Estimates, from a fitted model

# ML-estimated energy gap [electronvolts]; ML-estimated bulk modulus [GPa]
Li3Ca3In2Sb5, 0.65 38.4
PrCuS1.9As0.1, 2.10 78
Si0.8Sn0.2S2, 3.13 19.5
CaMg0.8Cd1.2As2, 1.18 54
Zn0.82Mn0.18Ga2Se4, 2.41 47.4
Cs2GeSe3, 2.35 13.9
La4Pd(SeO3)4, 2.49 73
BaS1.2O0.8, 2.46 48.0
Cs6Bi21Se34Cl, 0.55 29.6
CaLa4Zr4O15, 5.18 160
CdAg2SnS4, 1.82 51
As2H16C3Br0.2N1.8O8, 4.95 15.6
Ca3Ga2(OH)12, 5.66 52
Dy4Te0.78O2.22S4, 1.95 81
NaY0.2La0.8SnSe4, 1.81 30.6
Sc12SnO20, 5.70 181